compound; functional; remark; unrelaxed work of separation [J/m²]
SiO2 with a Ca3Ga metal gate; ML-r2SCAN; a learned potential made the glass; 2.9
OsTa on amorphous HfO2; ML-r2SCAN; a learned potential made the glass; 3.4
HfO2 with a Ca3Ti metal gate; ML-r2SCAN; a learned potential made the glass; 3.1
largely disordered Cr3Zr on amorphous Al2O3; ML-r2SCAN; a learned potential made the glass; 3.8
ZrO2 with a crystalline Hf3V metal gate, with 7 O/nm² at the interface; ML-r2SCAN; a learned potential made the glass; 3.5
HfSiO4 with a Sr3Pt metal gate, with 2 O/nm² at the interface; ML-r2SCAN; a learned potential made the glass; 2.2
Al2O3 with a crystalline Ru3W metal gate; ML-r2SCAN; a learned potential made the glass; 1.8
HfO2 with an Os3Ni metal gate; ML-r2SCAN; a learned potential made the glass; 2.2
Al2O3 with a La3W metal gate; ML-r2SCAN; a learned potential made the glass; 2.9
HfO2 with a Mo3W metal gate; ML-r2SCAN; a learned potential made the glass; 2.8
ZrO2 with a crystalline Mo3YC4 metal gate, with 4.5 O/nm² at the interface; ML-r2SCAN; a learned potential made the glass; 3.5
Al2O3 with a crystalline NbW metal gate, with 7 O/nm² at the interface; ML-r2SCAN; a learned potential made the glass; 1.9
Al2O3 with an AuCr metal gate; ML-r2SCAN; a learned potential made the glass; 1.0
Al2O3 with a Ga3Au metal gate; ML-r2SCAN; a learned potential made the glass; 0.8
NiHf on amorphous ZrO2; ML-r2SCAN; a learned potential made the glass; 3.8
SiO2 with a Sr3Fe metal gate; ML-r2SCAN; a learned potential made the glass; 2.8
Tc3Ru on amorphous SiO2; ML-r2SCAN; a learned potential made the glass; 1.2
HfSiO4 with a Ta3Lu metal gate, with 7 O/nm² at the interface; ML-r2SCAN; a learned potential made the glass; 2.2
IrTi on amorphous HfSiO4; ML-r2SCAN; a learned potential made the glass; 2.2
HfSiO4 with an AlW metal gate; ML-r2SCAN; a learned potential made the glass; 1.2
Al2O3 with a largely disordered Al3Y metal gate; ML-r2SCAN; a learned potential made the glass; 2.2
Al2O3 with a largely disordered NiZr metal gate, with 2 O/nm² at the interface; ML-r2SCAN; a learned potential made the glass; 3.6
ZrO2 with a Zn3Pd metal gate; ML-r2SCAN; a learned potential made the glass; 0.9
Al2O3 with a Nb3Mo metal gate; ML-r2SCAN; a learned potential made the glass; 2.7
Sn3Mo on amorphous Al2O3; ML-r2SCAN; a learned potential made the glass; 0.4
crystalline Tc3TlC4 on amorphous HfO2 with 7 O/nm² between them; ML-r2SCAN; a learned potential made the glass; 2.5
crystalline TaAlC2 on amorphous ZrO2 with 7 O/nm² between them; ML-r2SCAN; a learned potential made the glass; 3.1
ZrO2 with a crystalline HfWC2 metal gate, with 4.5 O/nm² at the interface; ML-r2SCAN; a learned potential made the glass; 3.7
HfO2 with a La3Lu metal gate; ML-r2SCAN; a learned potential made the glass; 3.4
SiO2 with a crystalline Ag metal gate; ML-r2SCAN; a learned potential made the glass; 0.1
ZrO2 with an Ir3Y metal gate; ML-r2SCAN; a learned potential made the glass; 3.2
Th3Ir on amorphous Al2O3; ML-r2SCAN; a learned potential made the glass; 3.1